# Surrogate-model predictions for real and hypothetical materials

compound; space group; system; functional; remark; result
Na₂PdI₂Br₄; I4/mmm; -; ML-r²SCAN and r²SCAN+rVV10; -; static relative permittivity 28.5
HfNbVIr₃Pt₂; P3m1; -; ML-DFT (PBEsol); -; estimated VBM–CBM gap 0.00 eV
nickel(100)/ML indium monoselenide contact; -; -; ML-r²SCAN+rVV10; -; work of separation without relaxation 1.88 J/m²
Na₂AgPaS₄; P2/m; -; ML-HSE06 hybrid DFT; -; high-frequency relative permittivity 5.67
Sc₂Mn₄Zn₃C₃(100) slab; C2/c; -; ML-r2SCAN meta-GGA; -; workfunction 4.06 eV
ordered MgTe₀.₈S₀.₂; Immm; neutral vacancy on the Mg sublattice, Mg-rich; ML-r2SCAN meta-GGA; -; defect formation enthalpy ΔHf 2.89 eV
FeAuP; Pnma; -; ML-r2SCAN meta-GGA; -; K0 122 GPa
LiMnNiZn3; P63mc; -; ML-HSE06 hybrid DFT; -; estimated VBM–CBM gap 0.00 eV
post-titanite CaGe₂O₅; -; -; ML-r2SCAN meta-GGA; -; average linear thermal expansion coefficient at room temperature 7.0 ppm/K
YSc₁₅In₃₂O₇₂; P3; -; ML-HSE06 hybrid DFT; -; estimated VBM–CBM gap 4.04 eV
HfF₄; P2/c; -; ML-r²SCAN and r²SCAN+rVV10; -; static relative permittivity 9.3
Pb₄SeBr₆; Fdd2; -; ML-r²SCAN+rVV10; -; electron effective mass 0.64 mₑ
Y₃Ge₅(011) (Fdd2)/magnesium orthosilicate (100) (Pnma) contact; -; -; ML-r²SCAN+rVV10 with HSE06 band edges; this method failed a lab check; electron Schottky barrier 2.89 eV
RbEuPO₄; Pc; -; ML-DD-RSH-CAM with spin-orbit coupling; -; estimated VBM–CBM gap 5.10 eV
BaPt₂Sb₂(104) slab; I4/mmm; -; ML-r²SCAN+rVV10; -; γ_surf 0.71 J/m²
zinc(0001) (P6₃/mmc)/strontium pyroniobate (010) (Cmc2₁) contact; -; -; ML-r²SCAN+rVV10 with HSE06 band edges; this method failed a lab check; electron Schottky barrier 0.15 eV